ML-HSE06 predicts that rhombohedral Ca₆Bi₂Al₁₂O₂₇ (R3) has a predicted E_g of 4.7 eV.
ML-DD-RSH-CAM with spin-orbit coupling gives tetragonal ThZr₃O₈ (P-42m) a predicted E_g of 6.6 eV.
ML-HSE06 predicts that Ba3Ge2P4 (C2/c) has a predicted E_g of 1.2 eV.
ML-HSE06 predicts that monoclinic Rb₂LiAcF₆ (P2₁/c) has a predicted E_g of 8.6 eV.
ML-HSE06 predicts that triclinic Sr₆Sc₃SbAs₂O₁₈ (P-1) has a predicted E_g of 5.1 eV.
ML-HSE06 gives CsGe2AuBr3Cl3 (Pa-3) a predicted E_g of 3.9 eV.
ML-HSE06 predicts that RbNaTeO3 (P-3) has a predicted E_g of 4.7 eV.
ML-HSE06 gives Sr2(OH)2IBr (P-1) a predicted E_g of 5.1 eV.
ML-HSE06 predicts that monoclinic La₆SnGe₂Te₃ (C2/m) has a predicted E_g of 0.0 eV.
ML-HSE06 predicts that hexagonal Pb₂CrMoO₆ (P6₃/mmc) has a predicted E_g of 1.5 eV.
ML-HSE06 predicts that monoclinic Y₃V₂P₆ (C2/m) has a predicted E_g of 0.0 eV.
ML-HSE06 predicts that tetragonal CuBeGaSe₃ (I-42d) has a predicted E_g of 2.2 eV.
ML-HSE06 predicts that RbF·H2Cl (Cm) has a predicted E_g of 7.1 eV.
ML-HSE06 predicts that cubic Li₃NaTa₂Nb₂O₁₂ (Pn-3) has a predicted E_g of 4.1 eV.
an ML model of an optimally tuned hybrid with spin-orbit coupling gives triclinic Al₂NbO₅ (P-1) a predicted E_g of 2.3 eV.
ML-HSE06 gives orthorhombic BaGeAs₂ (I2₁2₁2₁) a predicted E_g of 0.7 eV.
ML-HSE06+D3 gives monoclinic Ba₂CaAs₂ (P2₁/c) a predicted E_g of 2.0 eV.
ML-HSE06 gives triclinic SrCa₂Mg₂MnCl₁₂ (P-1) a predicted E_g of 5.7 eV.
ML-evGW0 gives CdHfN2 (Pna21) a predicted E_g of 3.0 eV.
ML-HSE06 gives orthorhombic Ba₂AlZrS₅ (Cmc2₁) a predicted E_g of 0.0 eV.
ML-HSE06 predicts that tetragonal AgZn₂MnS₄ (I-42m) has a predicted E_g of 0.0 eV.
ML-HSE06 gives monoclinic TmPdBr₃ (P2₁/c) (remark: 4f levels left out) a predicted E_g of 1.7 eV.
ML-HSE06 gives monoclinic Cs₂NpPuSe₄ (P2/m) a predicted E_g of 1.4 eV.
ML-HSE06 predicts that monoclinic CsRbSiTe₃ (P2/m) has a predicted E_g of 1.9 eV.
ML-HSE06 gives orthorhombic Zn₃Se₂S (Cmc2₁) a predicted E_g of 2.8 eV.
ML-HSE06 gives C2O3 (R-3c) a predicted E_g of 5.8 eV.
ML-HSE06 gives tetragonal ordered ZnTe₀.₇₅S₀.₂₅ (P-4m2) a predicted E_g of 2.0 eV.
ML-HSE06 gives rhombohedral germanium ditelluride (GeTe₂) (R3) a predicted E_g of 1.2 eV.
ML-DD-r2SCANH with spin-orbit coupling predicts that monoclinic La₃V₅Bi₂O₂₀ (Cm) has a predicted E_g of 4.9 eV.
ML-GW (G0W0 from HSE06) gives Cu2MnGeSe4 (I-42m) a predicted E_g of 1.1 eV.
ML-HSE06 gives orthorhombic Co₂Mn₂Th₅N₉ (C222₁) a predicted E_g of 0.1 eV.
ML-HSE06 predicts that trigonal MgCd₂As₂ (P-3m1) has a predicted E_g of 0.5 eV.